Y₄TiAlPt₉Rh₅ (space group R3̄m) was studied in ML-r²SCAN, where its shear modulus equals 79 GPa.

ZnCuAg₄ (space group I422) was studied in ML-r²SCAN, where its shear modulus equals 29.0 GPa.

Hf₄V₄Au₂C₃N₃ (space group Pmm2) was studied in ML-r²SCAN, where its shear modulus equals 129 GPa.

In3AsTe3 (space group Pm-3m) was studied in ML-r²SCAN+rVV10, where its shear modulus equals 28.8 GPa.